formula; symmetry; system; method; remark; result
potassium lithium rhenium oxide (KLiRe2O8); P1; -; ML-r²SCAN; without LO-TO splitting; highest zone-center phonon 1015 cm-1
LiBa3IrO6; C2/c; -; ML-r²SCAN; -; formation energy -2.3 eV/atom
amorphous Si80Al13Ta7 oxide; -; -; ML-r²SCAN; a learned potential made the glass; formation energy -2.9 eV/atom
cesium tin telluride (Cs2SnTe2); Ibam; (120)-oriented surface; ML-r²SCAN; -; ionization potential 3.2 eV
Ag2SnGeS4; Pmn21; tellurium dopant on a sulfur site; ML-DD-RSH-CAM; further charges may be stable; transition level above valence band (0/-1) 2.1 eV
Y-Mo-Re compound YMoRe4; Pbam; -; ML-r²SCAN; without LO-TO splitting; highest zone-center phonon 299 cm-1
aluminum containing dissolved chlorine at 550 kelvin; -; -; ML-r²SCAN; -; free energy of segregation to grain boundaries -1.4 eV
rubidium silver plutonium chloride (RbAgPuCl6); P-31c; -; ML-r2SCAN+U+rVV10; without LO-TO splitting; highest zone-center phonon 289 cm-1
scandium rhodium oxide (Sc6RhO12); R-3; rhodium-on-scandium antisite; ML-r2SCAN with HSE06 band edges; further charges may be stable; transition level above valence band (+1/0) 1.1 eV
Sc-Ga-Al compound ScGa4Al; I4/mcm; (102)-oriented surface; ML-r²SCAN; -; surface energy 0.9 J/m2
film of MoO3(100) on BaGeF6(11-20); -; -; ML-r2SCAN+rVV10 with HSE06 band edges; -; valence offset (film less substrate) 0.9 eV
Mo3Ge/AlN(000-1); -; -; ML-r2SCAN with HSE06 band edges; this method failed a lab check; electron barrier 2.6 eV
copper silver germanide (CuAg2Ge); Pnma; -; ML-r²SCAN; -; formation energy 0.1 eV/atom
Hf-W compound Hf4W5; I4/mmm; (107)-oriented surface; ML-r²SCAN; -; work function 4.4 eV
Ac(BH4)3; Fm-3c; -; ML-r²SCAN; -; formation energy -0.3 eV/atom
Ta5Sb4/AlGaSb2(110); -; -; ML-r²SCAN; -; interface energy 1.0 J/m²